Rough figures, taken from calculations and perturbed at random

approximate HSE06 predicts that a pair made of silicon substituting for hafnium and niobium substituting for hafnium in monoclinic HfO$_{2}$ (space group P2$_{1}$/c) has a binding energy (positive if they attract) (Fermi level at the host's own trapped hole's level) of 0.33 eV.